All results below come from a machine-learned surrogate that estimates what the named method would give; none is a calculation or measurement. Some random noise has been added.

Note that the surrogate r2SCAN+rVV10 work of separation (relaxed separated slabs minus the joined interface, per unit area, with the impurity on its preferred side) for the Pt(111)/Ga₂O₃(100) (β-gallia type) interface after the addition of manganese at a coverage of 0.19 ML (remark: this method failed a lab check: a work of adhesion's change between two substrates) is 1.47 J m-2.
In surrogate r2SCAN meta-GGA, the interfacial work of separation (both surfaces relaxed, impurity retained by the one that binds it more strongly) associated with the In(101)/fluorite-type BaF₂(111) junction incorporating aluminum at a coverage of 0.57 ML (remark: not checked against measurements) is 0.45 J m-2.
Surrogate r2SCAN+rVV10 | NiAl(110) on α-MoB-type WB(112) with 8.7 oxygen atoms per square nanometre trapped beneath the film (remark: this method has passed no lab check, and failed one on pairs that react) | work of separation | 1.03 J m-2
Based on surrogate r2SCAN+rVV10, the relaxed work of separation for the NiAl(110)/CrB-type VB(101) interface after the addition of hydrogen impurities at 1.3e15 cm⁻² (remark: this method has passed no lab check, and failed one on pairs that react) is estimated at 1.7 J m-2.
Next is Pd(001) in contact with M′-fergusonite-type YTaO₄(010) across an interface containing chlorine at a dose of 1.3e15 cm^-2 (remark: this method failed a lab check: a work of adhesion's change between two substrates), where surrogate r2SCAN+rVV10 puts the relaxed work of adhesion at 0.4 J m-2.
What does surrogate r2SCAN meta-GGA give for the work of separation (relaxed separated slabs minus the joined interface, per unit area, with the impurity on its preferred side) of molybdenum disilicide-type MoSi₂(001) covered first with an amount of carbon equivalent to 0.25 ML and then with Al(001) (remark: not checked against measurements)? 1.5 J m-2.
The surrogate r2SCAN+rVV10 value of the impurity-modified work of separation for TiSi₂(111) (C54 type) covered first with 13.4 atoms/nm² of carbon and then with Ce(111) (remark: this method has passed no lab check, and failed one on pairs that react) is about 1.6 J m-2.
For the interfacial work of separation of a film of Pt₃Sn(111) on litharge-type PbO(001) with 10.1 atoms/nm² of hydrogen at the interface (remark: not checked against measurements), surrogate r2SCAN meta-GGA yields about 0.1 J m-2.
With the surrogate r2SCAN meta-GGA functional, the interfacial work of separation for Tl(0001) bonded to HfO₂(210) (polar orthorhombic hafnia type) with nitrogen impurities at 4.4e14 cm⁻² in between (remark: not checked against measurements) works out to 0.35 J m-2.
Surrogate r2SCAN meta-GGA predicts the relaxed work of adhesion for an overlayer of Al(111) on TiSi-terminated Mn5Si3-type Ti₅Si₃(0001) with 1.3e15 sulfur atoms per square centimetre at the buried interface (remark: not checked against measurements) to be about 2.0 J m-2.
The surrogate r2SCAN+rVV10 result for the work of separation (relaxed, with the impurity staying on whichever surface gives the lower energy) of the Sn(100)-on-scheelite-type HfGeO₄(001) interface carrying sulfur at an areal density of 8.5 nm^-2 (remark: this method failed a lab check: a work of adhesion's change between two substrates) is about 0.35 J m-2.
Density functional theory with surrogate r2SCAN meta-GGA puts the relaxed work of separation for Ag(001) on paratellurite-type TeO₂(101) with chlorine at 10.4 atoms per nm² between them (remark: not checked against measurements) at about 0.0 J m-2.
With the surrogate r2SCAN+rVV10 functional, the relaxed work of separation (impurity left on the energetically preferred surface) for a film of Al₃Sc(111) on Zr-terminated aluminium diboride-type ZrB₂(0001) with 8.9 atoms/nm² of titanium at the interface (remark: this method has passed no lab check, and failed one on pairs that react) works out to 3.42 J m-2.
The table lists the surrogate r2SCAN+rVV10 relaxed interfacial work of separation for the interface between Mg(0001) and calcium hexaboride-type LaB₆(111) containing zirconium at a coverage of 1.08 ML (remark: this method has passed no lab check, and failed one on pairs that react) as 2.15 J m-2.
